Estimated by a model fitted to DFT

estimated r2SCAN+rVV10 gives a cubic SrZrO₃(100)/cubic InAs(100) stack a W_sep of 1.21 J m-2. estimated r2SCAN+rVV10 predicts that a trigonal Ag₂F(011̄1)/orthorhombic AgCu₂PS₄(010) stack (remark: this method failed a lab check: work of separation) has a W_sep of 0.74 J m-2. estimated r2SCAN+rVV10 gives a rhombohedral As(0001)/tetragonal MnF₂(100) stack (remark: this method failed a lab check: work of separation) a W_sep of 0.29 J m-2. estimated r2SCAN+rVV10 predicts that a cubic HoMg(100)/orthorhombic ThS₂(100) stack (remark: this method failed a lab check: work of separation) has a W_sep of 2.21 J m-2.